Formula & Symmetry & Functional & Predicted band gap [eV] \\
\hline
NaW(O$_{2}$)F$_{5}$ & Fmm2, no. 42 & ML-r2SCAN+U & 3.24 \\